| Crystal | Symmetry | Case | Functional | Result |
|---|---|---|---|---|
| monoclinic MnAlRhO₄ | No. 15 | at 300 kelvin | ML-r²SCAN+U | lattice contribution to thermal conductivity in the isotopically pure limit 22.6 W/m-K |
| monoclinic KBaGdWO₆ | No. 4 | temperature: 300 | ML-r2SCAN | direction-averaged phonon thermal conductivity of the isotopically pure crystal at 300 K from the Boltzmann transport equation with r2SCAN 1.56 W/m-K |
| Cd4Se3O | P-43m | temperature: 300 | ML-r2SCAN | direction-averaged phonon thermal conductivity of the isotopically pure crystal at 300 K from the Boltzmann transport equation with r2SCAN 3.3 W/m-K |
| La4Pr4AlGaN10 | P-1 | at 300 K | ML-r2SCAN | lattice contribution to thermal conductivity in the isotopically pure limit 1.89 W/m-K |